rhombohedral CsK(IO₄)₂ [R3̄m]
functional: ML-r²SCAN
m_h* along c: 14 m_0

triclinic TlCdP₃O₉ [P1̄]
functional: ML-r²SCAN+U
m_h* along c: 3 m_0